A fitted model's guesses for known or invented materials

Calculations on HfCaN2 (Pnma) with ML-r²SCAN yield a predicted energy band gap of 1.5 eV.